Estimated by a model fitted to DFT

compound  functional  remark  work of separation [J/m²]
cubic ScPt(110)/cubic NdCd(111)  estimated r2SCAN+rVV10  -  2.13
P6222 NbSi2(0001) on F-43m ZnTe(111)B  estimated r2SCAN+rVV10  this method failed a lab check: work of separation  1.19
Cmcm TiSi2(001) on Cmmm CdUO4(010)  estimated r2SCAN+rVV10  this method failed a lab check: work of separation  1.64
tetragonal Nb$_{4}$N$_{5}$(001)/cubic Nb$_{3}$Al$_{2}$C(100)  estimated r2SCAN+rVV10  -  3.54
P63/mmc Os(0001) on I-42d CaGeN2(100)  estimated r2SCAN+rVV10  this method failed a lab check: work of separation  3.32
orthorhombic Zr$_{3}$AlN(001)/hexagonal Zr(10$\bar{1}$1)  estimated r2SCAN+rVV10  -  3.88
cubic V(110)/orthorhombic Ru$_{4}$Si$_{3}$(010)  estimated r2SCAN+rVV10  -  5.7
rhombohedral RbSmO$_{2}$(0001)/monoclinic V$_{2}$O$_{5}$(001)  estimated r2SCAN+rVV10  -  1.18
interface between CuPd(110) and TiO2-ended SrTiO$_{3}$(001)  estimated r2SCAN+rVV10  this method failed a lab check: a work of adhesion's change between two substrates  1.33
tetragonal Co$_{2}$B(110)/orthorhombic Cs$_{2}$Se$_{3}$(110)  estimated r2SCAN+rVV10  this method failed a lab check: work of separation  1.27
hexagonal Cd(10$\bar{1}$0)/hexagonal SrP(10$\bar{1}$0)  estimated r2SCAN+rVV10  this method failed a lab check: work of separation  1.09
rhombohedral NaNO$_{3}$(0001)/rhombohedral ZnTiO$_{3}$(0001)  estimated r2SCAN+rVV10  -  0.43
monoclinic Ni$_{5}$Ge$_{3}$(100)/orthorhombic CaSO$_{4}$(100)  estimated r2SCAN+rVV10  this method failed a lab check: work of separation  0.62
cubic PmPo(100)/tetragonal NbAs(101)  estimated r2SCAN+rVV10  -  1.64
cubic BaNbO$_{3}$(100)/cubic SiC$_{2}$N$_{4}$(100)  estimated r2SCAN+rVV10  this method failed a lab check: work of separation  1.6
Pm-3m Ba3SnO(100) on R-3m Bi(0001)  estimated r2SCAN+rVV10  -  1.01
I4/mmm Rb2HgO2(001) on Pm-3m KMgH3(100)  estimated r2SCAN+rVV10  -  0.25
interface between Pb(111) and ε-TaN-structured TaN(10$\bar{1}$1)  estimated r2SCAN+rVV10  this method has passed no lab check, and failed one on pairs that react  1.48
tetragonal CaMoO$_{4}$(112)/monoclinic La$_{2}$SiO$_{5}$(100)  estimated r2SCAN+rVV10  -  1.22
Fm-3m Cu(110) on C2/c LuNbO4(110)  estimated r2SCAN+rVV10  this method failed a lab check: work of separation  1.1
tetragonal Ir$_{3}$Si(001)/cubic MgPd(100)  estimated r2SCAN+rVV10  -  3.64
P4/mmm CoPt(100) on C2/m Hf2Te(001)  estimated r2SCAN+rVV10  -  2.87
I4/mmm TiH2(112) on I41/amd Sn(110)  estimated r2SCAN+rVV10  -  1.62
orthorhombic NbB(111)/cubic VN(100)  estimated r2SCAN+rVV10  -  3.24